Machine-learning estimates, not calculations

wurtzite GaN, Ca on Ga's site next to Te on N's site by ML-predicted HSE06 => binding energy for E_F pinned at the valence band's top 1.74 eV
theta-Al2O3, vacancy on the Al sublattice directly beside Ta on the Al sublattice by ML-predicted HSE06 => binding energy when E_F lies at mid-gap 3.24 eV
diamond, Si_C-Mn_i pair by ML-estimated HSE06 => binding energy (positive if they attract) (Si_C(0) + Mn_i(+2) → Si_C–Mn_i(+2)) 0.4 eV
4H-SiC, O on Si's site next to interstitial F by estimated HSE06 => binding energy (positive if they attract) (O_Si(+1) + F_i(-1) → O_Si–F_i(0)) 2.59 eV
Hf0.5Zr0.5O2 in hafnia's polar orthorhombic form, with Hf and Zr in alternate (001) planes, F substituting for O directly beside the Zr_O substitutional defect by ML-estimated HSE06 => complex binding energy with E_F at the conduction band's bottom 1.06 eV
InGaZnO4 in P2/m, Ga on O's site next to Hf on Ga's site, an ordered alloy by ML-predicted HSE06 => complex binding energy for total charge +4 -1.03 eV
m-HfO2, Cu on Hf's site next to Te on O's site by estimated HSE06 => binding energy of the complex formed via Cu_Hf(-1) + Te_O(0) → Cu_Hf–Te_O(-1) 3.26 eV
orthorhombic Si2N2O, Al_Si-Zn_Si pair by ML-HSE06 => charge-neutral pair binding energy 0.66 eV
α-quartz SiO2, C_Si-Sc_Si pair by ML-predicted HSE06 => binding energy (positive if they attract) (C_Si(0) + Sc_Si(-1) → C_Si–Sc_Si(-1)) 0.73 eV
rutile SnO2, complex of Mg replacing a Sn atom and interstitial Cl by ML-estimated HSE06 => binding energy evaluated at the valence band's top 1.01 eV
rhombohedral LaAlO3, Si_O-Sr_La complex by ML-predicted HSE06 => binding energy (attraction positive) for Si_O(+4) + Sr_La(-1) → Si_O–Sr_La(+3) 0.9 eV
wurtzite BeO, Cr at an interstitial site next to an interstitial H atom by ML-estimated HSE06 => binding energy of the complex formed via Cr_i(0) + H_i(-1) → Cr_i–H_i(-1) 0.89 eV
hexagonal La2O3 in P-3m1, single C atom replacing La and Y occupying one La site side by side by ML-estimated HSE06 => neutral-state association energy 0.36 eV
ZnTe in F-43m, B on the Zn sublattice in the first coordination shell of the Re_Zn substitutional defect by ML-HSE06 => pair binding energy at total charge 0 0.52 eV
w-AlN, complex of one Zr atom in place of a host Al atom and Sc substituting for Al at nearest-neighbour separation by surrogate HSE06 => binding energy (positive if they attract) (Sc_Al(0) + Zr_Al(0) → Sc_Al–Zr_Al(0)) 0.35 eV
silicon, single Na interstitial next to the Na-on-Si substitution by ML-estimated HSE06 => binding energy (attraction positive) for Na_Si(0) + Na_i(+1) → Na_Si–Na_i(+1) 0.59 eV
wurtzite ZnO, Sn-on-Zn substitution next to Fe at a site normally held by Zn by ML-predicted HSE06 => binding energy with pair and constituents neutral 0.17 eV
bulk 2H-WS2, interstitial Fe with H at an interstitial site as its nearest neighbour by ML-HSE06 => energy gain upon Fe_i(+1) + H_i(-1) → Fe_i–H_i(0) 1.4 eV
zinc-blende InP in F-43m, single La atom replacing In adjacent to an extra H atom between lattice sites by surrogate HSE06 => E_B (neutral) 0.27 eV
bixbyite In2O3, complex of interstitial vanadium and indium-site niobium by ML-estimated hybrid DFT (HSE06) => binding energy (positive if they attract) (Nb_In(+2) + vanadium_i(+3) → Nb_In–vanadium_i(+5)) -1.7 eV
zinc-blende ZnS, nearest-neighbour configuration of a vacant S site and a single Be interstitial by ML-HSE06 => complex binding energy for total charge 0 1.98 eV
cubic Y2O3 in Ia-3, interstitial Na atom and the I_O substitutional defect side by side by ML-predicted HSE06 => equilibrium binding energy at the conduction band's bottom 0.28 eV
zircon, ZrSiO4, calcium on the zirconium site next to nitrogen replacing an oxygen atom by ML-predicted HSE06 => binding energy (positive if they attract) (between neutral defects) 2.72 eV
β-Si3N4, nearest-neighbour pair of an extra N atom between lattice sites and one Te atom in place of a host N atom by ML-estimated HSE06 => binding energy for Te_N(+1) + N_i(+1) → Te_N–N_i(+2) 0.07 eV